Estimates from a network trained on simulations for known or invented materials

At the ML-r2SCAN+rVV10 with HSE06 band edges level, monoclinic MgWO$_4$ (010) on top of monoclinic ZrO$_2$ (11$\bar{1}$) shows a hole barrier from MgWO$_4$ into ZrO$_2$ of -0.69 eV.
At the ML-r2SCAN+rVV10 with HSE06 band edges level, cubic BaF$_2$ (111) on top of orthorhombic CsPbBr$_3$ (010) shows a hole barrier from BaF$_2$ into CsPbBr$_3$ of -4.09 eV.
At the ML-r2SCAN+rVV10 with HSE06 band edges level, tetragonal AlGaAs$_2$ (112) [zincblende (110)] on top of trirutile ZnSb$_2$O$_6$ (101) shows a hole barrier from AlGaAs$_2$ into ZnSb$_2$O$_6$ of 2.65 eV.
At the ML-r2SCAN+rVV10 with HSE06 band edges level, cubic Mg$_2$Sn (111) on top of hexagonal Si$_3$N$_4$ (10$\bar{1}$0) shows a hole barrier from Mg$_2$Sn into Si$_3$N$_4$ of 2.60 eV.
At the ML-r2SCAN+rVV10 with HSE06 band edges level, cubic CuBr (110) on top of wurtzite-stannite Cu$_2$HgSiS$_4$ (110) shows a hole barrier from CuBr into Cu$_2$HgSiS$_4$ of 0.21 eV.
According to ML-r2SCAN+rVV10 with HSE06 band edges, cubic SrTiO$_3$ (100) on top of rhombohedral NaYS$_2$ (0001), coincidence cell 3 has a hole barrier from SrTiO$_3$ into NaYS$_2$ of -1.44 eV.
At the ML-r2SCAN+rVV10 with HSE06 band edges level, I41/amd NbBO4(100) on I-42d CuGaSe2(101), fit 2 shows a hole barrier from NbBO$_4$ into CuGaSe$_2$ of -3.20 eV.
At the ML-r2SCAN+rVV10 with HSE06 band edges level, I4mm BaSrTi2O6(110) [perovskite (100)] on Pmn21 Cu2ZnSiS4(110) shows a hole barrier from BaSrTi$_2$O$_6$ into Cu$_2$ZnSiS$_4$ of -1.76 eV.
At the ML-r2SCAN+rVV10 with HSE06 band edges level, cubic CaO (100) on top of cubic PbS (100) shows a hole barrier from CaO into PbS of -1.81 eV.
At the ML-r2SCAN+rVV10 with HSE06 band edges level, 4H SiC (11$\bar{2}$0) on top of orthorhombic perovskite YScO$_3$ (110) shows a hole barrier from SiC into YScO$_3$ of 2.67 eV.
According to ML-r2SCAN+rVV10 with HSE06 band edges, chalcopyrite AgAlTe$_2$ (110) on top of trigonal BeF$_2$ (10$\bar{1}$0) has a hole barrier from AgAlTe$_2$ into BeF$_2$ of 6.29 eV.
According to ML-r2SCAN+rVV10 with HSE06 band edges, C2/c Nb2O5(100) on Fd-3m C(111) has a hole barrier from Nb$_2$O$_5$ into C of -1.73 eV.
According to ML-r2SCAN+rVV10 with HSE06 band edges, cubic CsBr (110) on top of B1 MgO (100) has a hole barrier from CsBr into MgO of -0.29 eV.
According to ML-r2SCAN+rVV10 with HSE06 band edges, R-3 ZnPdF6(0001) on Fm-3m CdO(100) has a hole barrier from ZnPdF$_6$ into CdO of -2.46 eV.
At the ML-r2SCAN+rVV10 with HSE06 band edges level, trigonal BaMg$_2$Sb$_2$ (0001) on top of tetragonal ZnGeAs$_2$ (100) shows a hole barrier from BaMg$_2$Sb$_2$ into ZnGeAs$_2$ of -0.15 eV.
At the ML-r2SCAN+rVV10 with HSE06 band edges level, Fm-3m CdF2(110) on Fm-3m MgS(100) shows a hole barrier from CdF$_2$ into MgS of -3.87 eV.